These calculated values have been blurred a little, so none is exact.

Within approximate r²SCAN, the lowest energy found relative to the nearest pair (charge 0, 4.03 Å apart) for the N–F complex (N_{O}–F_{O}) in monoclinic HfO₂ comes to -0.17 eV.
Our approximate r²SCAN+rVV10 with HSE06 band edges estimate of the valence offset (film less substrate) for tetragonal BaCu₂O₂ (001) on cubic ZnSe (100) is -0.6 eV.
Entry for the Sm–BeTe (110) interface (remark: this method failed a lab check: a barrier's change between two contacts on one III–V crystal; this method failed a lab check: a barrier's change between two nitrides or other such compounds on Si or Ge; 4f levels left out): approximate r²SCAN with HSE06 band edges electron barrier = 1.6 eV.
This section concerns the Zn–W complex (Zn_{Ga}–W_{In}) in InGaZnO₄ (P2/m, ordered alloy phase), whose binding energy (positive if they attract) (between neutral defects) in approximate HSE06 is about 2.21 eV.
For the binding energy (positive if they attract) (between neutral defects) for C on N's site next to O on N's site in Si2N2O (Cmc21) (remark: C_N–O_N(0) has rearranged away from the named sites), the approximate HSE06 value is 3.26 eV.
The approximate HSE06 prediction for the binding energy (positive if they attract) (between neutral defects) of N on Te's site next to a vacancy of Te in ZnTe (F-43m) (remark: N_Te–v_Te can rearrange into a lower defect; v_Te can rearrange into a lower defect) is about 1.86 eV.
The activation energy of diffusion for diffusion of Co-site Pt via Co vacancies in Co (P6₃/mmc, hcp), according to approximate r²SCAN, is about 2.4 eV.
If approximate r²SCAN is used for Pdᵢ migration in ZnO (charge state 0), the resulting migration barrier (in all three dimensions) is 0.7 eV.
Within the approximate r²SCAN+rVV10 with HSE06 band edges approximation, the electron barrier from the lower sheet into the upper for InSe/SnSe bilayer takes the value -0.61 eV.
Using approximate r²SCAN+rVV10, we find that the unrelaxed work of separation for the Au (111)/ML WSSe (S side down) junction is about 0.35 J/m².
For a Re (0001)/LiCl (001) (rock salt structure) stack (remark: this method failed a lab check: a work of adhesion's change between two substrates), approximate r²SCAN+rVV10 gives the work of separation as about 0.03 J/m².
With exchange and correlation described by approximate r²SCAN, the segregation energy (from the interior of Si0.5Ge0.5) for a substitutional Bi impurity (Ge or Si site) at the Si₀.₅Ge₀.₅-on-Si(110) interface (0.6 × 10¹⁴ atoms per square centimeter) (remark: the alloy is an ordered stand-in) is 0.0 eV.
Entry for Sn on Si's site next to interstitial Cu in diamond cubic Si (Fd-3m): approximate r²SCAN transition level above valence band (+1/0) = 0.60 eV.
The approximate HSE06 data give the binding energy (positive if they attract) (between neutral defects) for the Sc–Hf complex (Sc_{Al}–Hf_{Al}) in AlN as 1.1 eV.
